Surrogate-model predictions

ZnO, Cu–P complex (Cu(Zn)–P(Zn)) | surrogate HSE (remark: shallow levels aren't counted) | trap level E_t − E_v (+1/+2): 1.89 eV
diamond cubic Si in Fd-3m, Be on Si's site next to Pd on Si's site | ML-predicted HSE (remark: shallow levels aren't counted) | trap level E_t − E_v (−2/−1): 1.09 eV
4H-SiC, Sn–Sn complex (Sn(C)–Sn(Si)) | surrogate HSE (remark: shallow levels aren't counted) | trap level E_t − E_v (+1/+2): 0.34 eV
α-Al2O3, B–Sr complex (B(Al)–Sr(Al)) | surrogate HSE (remark: shallow levels aren't counted) | trap level E_t − E_v (−1/0): 1.67 eV
α-quartz GeO2 in P3121, vacancy of Ge next to interstitial Li | ML-predicted HSE (remark: shallow levels aren't counted) | trap level E_t − E_v (−1/0): 2.63 eV